About these data: all values are estimated by a machine-learned model of the named method and are neither calculated nor measured. Some random noise has been added.

Note that the ML-predicted HSE06 neutral-state binding energy for Cl occupying one As site next to substitutional Si on the B site in BAs (F-43m) is about 0.64 eV.
Using ML-predicted HSE06, we find that the defect-pair binding energy (all species neutral, positive for attraction) for a single Pt interstitial and Ca at a site normally held by Zn side by side in ZnSe (F-43m) is 0.2 eV.
The ML-predicted HSE06 number for the binding energy (separated minus paired, all defects neutral) of a single N interstitial next to a single Cr interstitial in InGaAs2 is 2.91 eV.
In ML-predicted r2SCAN+rVV10, the relaxed work of separation associated with the Pb(111)/baddeleyite-type ZrO2(-111) boundary decorated with 6.8e14 Cl atoms per square centimetre (remark: this method failed a lab check: a work of adhesion's change between two substrates) is about 0.8 J/m².
For the binding energy (neutral pair relative to its separate neutral parts, positive if bound) of the Sb-on-As substitution and one Fe atom in place of a host Ga atom on neighbouring sites in zinc-blende GaAs, ML-predicted HSE06 yields about 0.3 eV.
If ML-predicted r2SCAN+rVV10 is used for the Au(111)/NbN(001) (rock salt structure) boundary decorated with Mn at a coverage of 0.75 ML (remark: this method has passed no lab check, and failed one on pairs that react), the resulting relaxed film-substrate work of separation is 3.9 J/m2.
For the vanadium interstitial sitting between the amorphous Y0.8Al0.2O1.5 film and the Si(001) surface (remark: an idealized interface; a learned potential made the glass), ML-predicted r2SCAN gives the segregation energy (minimum dopant energy over interface sites minus its energy within the semiconductor) as about -0.06 eV.
The binding energy (neutral pair relative to its separate neutral parts, positive if bound) that ML-predicted HSE06 assigns to substitutional Au on the Si site paired with substitutional Cl on the O site at nearest-neighbour distance in hafnon, HfSiO4 is 6.4 eV.
